Surrogate-model predictions for real and hypothetical materials (not simulated directly).

ordered ZnTe0.5S0.5 (R3m, no. 160), Va_S^{×}, S-rich by ML-r2SCAN+rVV10 -> formation energy E_f 3.76 eV